{"formula": "Hf2Rh5Al", "sg": "Pbam", "xc": "ML-r2SCAN", "plasma frequency [eV]": 3.15}
{"formula": "a-Si0.93Al0.07O1.381N0.389", "xc": "ML-r2SCAN with HSE06's shift", "remark": "a learned potential made the glass; this method failed a lab check", "predicted Tauc gap [eV]": 5.84}
{"formula": "Cr(110) in contact with B-terminated YB2(0001) (aluminium diboride type)", "xc": "ML-r2SCAN+rVV10", "remark": "this method failed a lab check", "work of separation [J/m²]": 5.94}
{"formula": "amorphous Al64Si32Ti4 oxide", "xc": "ML-r2SCAN+rVV10", "remark": "a learned potential made the glass", "Young's modulus [GPa]": 116}
{"formula": "Zn4SSe3", "sg": "Pmn21", "case": "(230) surface", "xc": "ML-r2SCAN+rVV10", "surface energy [J/m2]": 0.52}
{"formula": "LiMg2AlS4", "sg": "I-42m", "xc": "ML-r2SCAN", "electron effective mass [m_e]": 0.36}
{"formula": "P2_1/m Zn3Mo2O9(001)/P-3m1 Pr2O3(0001)", "xc": "ML-r2SCAN+rVV10 with HSE06 band edges", "remark": "4f levels left out", "valence offset (film less substrate) [eV]": -0.43}
{"formula": "β-Ga2O3/β-Ga0.5Al1.5O3 heterostructure, strained to β-Al0.75Ga1.25O3 (010)", "xc": "an ML model of a dielectric-dependent hybrid+SOC", "remark": "this method failed a lab check", "electron barrier from the first layer into the second [eV]": 1.55}
{"formula": "Sc2GeTe4", "sg": "C2/m", "case": "H_i center, at the chemical potential limit most favorable to the defect", "xc": "ML-r2SCAN+rVV10 with HSE06 band edges", "remark": "further charges may be stable", "formation energy with Fermi level in mid gap [eV]": 1.54}
{"formula": "C2/m Nb2Se(100) on Pm-3m KZnF3(110)", "xc": "ML-r2SCAN+rVV10 with HSE06 band edges", "remark": "this method failed a lab check", "electron barrier [eV]": 1.33}
{"formula": "Fe3CoO6", "sg": "P2_1/c", "xc": "ML-r2SCAN", "electronic permittivity by r2SCAN": 7.73}
{"formula": "KNa2ZrTa3O11", "sg": "C222_1", "xc": "ML-HSE06", "remark": "without LO-TO splitting", "highest zone-center phonon [cm-1]": 950}
{"formula": "Pt7Cu on ZnO(0001)", "xc": "ML-r2SCAN", "interface energy [J/m²]": 1.39}
{"formula": "Zr2V2C3(201)", "sg": "C2/m", "xc": "ML-r2SCAN", "work function [eV]": 3.63}
{"formula": "Ga2B3(100)", "sg": "P1", "xc": "ML-r2SCAN", "work function [eV]": 4.48}
{"formula": "a-Si0.61La0.29Ti0.1O1.491N0.243", "xc": "ML-r2SCAN", "remark": "a learned potential made the glass", "formation energy [eV/atom]": -2.91}
{"formula": "ML SnS2 on a RhTe2 electrode", "xc": "ML-r2SCAN+rVV10 with HSE06 band edges", "remark": "this method failed a lab check", "electron barrier [eV]": 0.29}
{"formula": "Hf2MnCo", "sg": "Fm-3m", "xc": "ML-r2SCAN", "bulk modulus [GPa]": 163}
{"formula": "Na2AgF15", "sg": "P-1", "xc": "ML-r2SCAN+U+rVV10", "electron effective mass [m_e]": 5.0}
{"formula": "ordered Ti2Si0.75Ge0.25O6(010)", "sg": "C2/c", "xc": "ML-r2SCAN", "ionization potential [eV]": 7.87}
{"formula": "thallium tantalum selenide (Tl3TaSe4)", "sg": "I-43m", "case": "interstitial Tl diffusion, ion charge: 1, path: the easiest", "xc": "ML-HSE06 on a learned potential's paths", "migration barrier [eV]": 0.04}
{"formula": "CuAuB2Se4(103)", "sg": "I-4", "xc": "ML-r2SCAN", "ionization potential [eV]": 5.21}
{"formula": "orthorhombic yttrium monoaluminate", "case": "neutral V_Y center, in the yttrium-rich limit", "xc": "ML-r2SCAN", "formation energy [eV]": 14.30}
{"formula": "barium cadmium niobate (Ba3CdNb2O9)", "sg": "P4/mmm", "xc": "ML-r2SCAN", "hole mass [m_e]": 1.11}